{"compound": "BaZnSi2O6", "space_group": "C2/c, No. 15", "system": "neutral vacant barium site, barium chemical potential at its upper limit", "method": "ML-r2SCAN meta-GGA", "E_form [eV]": 10.95}
{"compound": "Rb2Y3In6Au6", "space_group": "P-3m1, No. 164", "method": "ML-r2SCAN meta-GGA", "K0 [GPa]": 36.2}
{"compound": "non-crystalline Si0.69B0.17Al0.14O0.903N0.628", "method": "ML-r2SCAN+rVV10", "remark": "a learned potential made the glass", "ΔEf [eV atom⁻¹]": -2.06}
{"compound": "β-Al0.5Ga1.5O3/β-Al0.25In0.25Ga1.5O3 heterostructure, pseudomorphic on β-AlGaO3(−201)", "method": "an ML model of a dielectric-dependent hybrid with spin–orbit coupling", "remark": "this method failed a lab check", "VBO (β-Al0.5Ga1.5O3 relative to β-Al0.25In0.25Ga1.5O3) [eV]": -0.21}
{"compound": "Nb/H-terminated diamond (110) stack", "method": "ML-r2SCAN meta-GGA", "interfacial energy per unit area (γ_int) [J/m^2]": 1.40}
{"compound": "CuAuCrO5", "space_group": "C2/m, No. 12", "method": "ML-r2SCAN+U", "predicted E_gap [eV]": 0.46}
{"compound": "Ru", "space_group": "P63/mmc", "system": "dilute Ni solute", "method": "ML-r2SCAN meta-GGA", "heat of solution with respect to the pure elemental solute [eV]": 0.51}
{"compound": "HfZn2CuBS6", "space_group": "P212121, No. 19", "system": "(001) face, from the bulk band edges", "method": "ML-HSE06 hybrid DFT", "ionisation energy [eV]": 6.49}
{"compound": "In0.75Al0.25As/In0.1875Al0.8125As0.6875Sb0.3125 heterostructure, pseudomorphic on GaAs(001)", "method": "ML-HSE06 with spin–orbit coupling", "remark": "this method failed a lab check", "VBO (In0.75Al0.25As relative to In0.1875Al0.8125As0.6875Sb0.3125) [eV]": -0.08}
{"compound": "Hf (0001) (P63/mmc) deposited on AlN (11-20) (P63mc), fit 3", "method": "ML-r2SCAN+rVV10", "remark": "this method failed a lab check", "work of separation [J/m^2]": 2.86}
{"compound": "amorphous Ta52Si48 oxynitride with 28% N", "method": "ML-HSE06 hybrid DFT", "remark": "a learned potential made the glass", "predicted bandgap with tail states [eV]": 3.33}
{"compound": "Mn2NiAu", "space_group": "P-1, No. 2", "method": "ML-r2SCAN meta-GGA", "predicted E_gap [eV]": 0.00}
{"compound": "Sr2CaWS6", "space_group": "P63, No. 173", "method": "ML-r2SCAN meta-GGA", "lattice contribution to the thermal conductivity at 300 K (directional average, single isotope per element, r2SCAN + BTE) [W/m-K]": 0.96}
{"compound": "CaAgBi", "space_group": "P63/mmc, No. 194", "system": "(10-12) face", "method": "ML-r2SCAN+rVV10", "vacuum work function [eV]": 3.68}
{"compound": "TiMoAsRhS8", "space_group": "P-6m2, No. 187", "method": "ML-HSE06 hybrid DFT", "predicted E_gap [eV]": 0.21}
{"compound": "a-Co68Nb27W5 (at.%)", "method": "ML-r2SCAN meta-GGA", "remark": "a learned potential made the glass", "mass density (ρ) [g/cc]": 9.58}